Surrogate-model predictions

{"compound": "cubic GaAs (110) grown on cubic GaN (110)", "method": "ML-predicted r2SCAN+rVV10", "work of separation [J/m²]": 1.26}
{"compound": "R-3m B13C2(0001) on Pm-3m PaIr3(111)", "method": "ML-predicted r2SCAN+rVV10", "work of separation [J/m²]": 5.24}